## tetragonal NaMgZnAlS₄ (P-42c), sulfur-site arsenic
ML-DFT-HSE06 results
remark: further charges may be stable
acceptor level (0/1−) above E_v: 1.89 eV

## hexagonal Ra₃(BO₃)As (P6₃/mmc), oxygen-site nitrogen
ML-DD-RSH-CAM results
remark: further charges may be stable
acceptor level (0/1−) above E_v: 0.84 eV

## Zn2Si2SbP3 (C2), Se on Zn's site
ML-DFT-HSE06 results
remark: further charges may be stable
acceptor level (0/1−) above E_v: 1.17 eV

## trigonal InBAs₃P₅ (P-3m1), phosphorus antisite on the boron site
ML-r2SCAN with HSE06 band edges results
remark: further charges may be stable
acceptor level (0/1−) above E_v: 0.52 eV

## orthorhombic YScN₂ (Imm2), nitrogen-site carbon
ML-r2SCAN with HSE06 band edges results
remark: further charges may be stable
acceptor level (0/1−) above E_v: 0.64 eV

## monoclinic Ge₄H₅N₉Zn (P2₁/c), vacancy on the hydrogen sublattice
ML-DFT-HSE06 results
remark: further charges may be stable
acceptor level (0/1−) above E_v: 2.47 eV

## tetragonal Al₄C₂SeS (I-4), aluminum-site silicon
ML-DFT-HSE06 results
remark: further charges may be stable
acceptor level (0/1−) above E_v: 2.57 eV

## monoclinic C₁₂H₇Br₂N (P2₁), bromine-site oxygen
ML-r2SCAN with HSE06 band edges results
remark: further charges may be stable
acceptor level (0/1−) above E_v: 1.85 eV

## monoclinic Ag₂I₂TeSe₃ (C2), vacancy on the silver sublattice
ML-DD-RSH-CAM results
remark: further charges may be stable
acceptor level (0/1−) above E_v: 0.06 eV

## ZnAlPSe (R3m), Nb on P's site
ML-DD-RSH-CAM results
remark: further charges may be stable
acceptor level (0/1−) above E_v: 2.18 eV

## monoclinic Cu₂SiS₃ (Cc), copper-site cobalt
ML-r2SCAN with HSE06 band edges results
remark: further charges may be stable
acceptor level (0/1−) above E_v: 2.26 eV

## orthorhombic Cs₂InSb₂ (Pnma), antimony-site carbon
ML-DFT-HSE06 results
remark: further charges may be stable
acceptor level (0/1−) above E_v: 0.82 eV

## tetragonal ordered Ga₀.₅Al₀.₅As (I-42d), aluminum-site magnesium
ML-DFT-HSE06 results
remark: further charges may be stable
acceptor level (0/1−) above E_v: 0.02 eV

## tetragonal WMo₂Te₆ (I4₁), vacancy on the tungsten sublattice
ML-DFT-HSE06 results
remark: further charges may be stable
acceptor level (0/1−) above E_v: 0.63 eV

## triclinic Bi₇Ta₃O₁₈ (P1), tantalum-site iron
ML-r2SCAN with HSE06 band edges results
remark: further charges may be stable
acceptor level (0/1−) above E_v: 0.81 eV

## cubic AlCr₅S₈ (F-43m), vacancy on the aluminum sublattice
ML-DFT-HSE06 results
remark: further charges may be stable
acceptor level (0/1−) above E_v: 0.39 eV

## LaYSb2Se6 (P21/c), N on Se's site
ML-r2SCAN with HSE06 band edges results
remark: further charges may be stable
acceptor level (0/1−) above E_v: 0.00 eV

## Tb3CuAsS7 (P63), Cd on Cu's site
ML-r2SCAN with HSE06 band edges results
remark: further charges may be stable; 4f levels left out
acceptor level (0/1−) above E_v: 1.76 eV

## hexagonal La₃CuGeSe₇ (P6₃), germanium-site antimony
ML-DFT-HSE06 results
remark: further charges may be stable
acceptor level (0/1−) above E_v: 1.45 eV

## BaAg2SiTeS3 (Cm), Si vacancy
ML-r2SCAN+rVV10 with HSE06 band edges results
remark: further charges may be stable
acceptor level (0/1−) above E_v: 0.35 eV

## monoclinic Ag₂In₂Te₃S (C2), sulfur-site chlorine
ML-DFT-HSE06 results
remark: further charges may be stable
acceptor level (0/1−) above E_v: 1.09 eV

## ZrSnF6 (P2/c), Nb on Zr's site
ML-DFT-HSE06 results
remark: further charges may be stable
acceptor level (0/1−) above E_v: 3.73 eV

## tetragonal copper aluminum disulfide (I-42d), vacancy on the copper sublattice
ML-r2SCAN with HSE06 band edges results
remark: further charges may be stable
acceptor level (0/1−) above E_v: 0.26 eV

## delafossite CuBO₂, oxygen interstitial
ML-r2SCAN with HSE06 band edges results
remark: further charges may be stable
acceptor level (0/1−) above E_v: 1.74 eV

## nowackiite (Cu₆Zn₃As₄S₁₂), zinc-site nickel
ML-DFT-HSE06 results
remark: further charges may be stable
acceptor level (0/1−) above E_v: 0.81 eV

## trigonal KSnAs (P3₂21), arsenic-site carbon
ML-r2SCAN with HSE06 band edges results
remark: further charges may be stable
acceptor level (0/1−) above E_v: 0.28 eV

## monoclinic CaBi₂B₄O₁₀ (P2₁/c), bismuth-site tin
ML-r2SCAN with HSE06 band edges results
remark: further charges may be stable
acceptor level (0/1−) above E_v: 2.28 eV

## monoclinic indium tantalate (P2/c), tantalum-site gold
ML-DFT-HSE06 results
remark: further charges may be stable
acceptor level (0/1−) above E_v: 1.86 eV

## rhombohedral ScGa₃Te₆ (R-3c), scandium antisite on the tellurium site
ML-DD-RSH-CAM results
remark: further charges may be stable
acceptor level (0/1−) above E_v: 1.12 eV

## monoclinic zinc tungstate (P2/c), zinc-site lithium
ML-DFT-HSE06 results
remark: further charges may be stable
acceptor level (0/1−) above E_v: 0.55 eV

## monoclinic sodium yttrium sulfate (C2/m), vacancy on the yttrium sublattice
ML-r2SCAN with HSE06 band edges results
remark: further charges may be stable
acceptor level (0/1−) above E_v: 1.62 eV

## rhombohedral Sr₇Zr(BO₃)₆ (R-3), oxygen-site nitrogen
ML-DD-RSH-CAM results
remark: further charges may be stable
acceptor level (0/1−) above E_v: 3.80 eV